Values estimated by a neural network for possibly hypothetical materials

[ML-DFT (r2SCAN)] Hg8Pb intermetallic [#139], (0 0 1) surface: DFT-r2SCAN adsorption energy of atomic oxygen = 1.81 eV
[ML-DFT (r2SCAN)] niobium boride Nb3B4 [#31], (1 0 1) surface: DFT-r2SCAN adsorption energy of atomic oxygen = -2.08 eV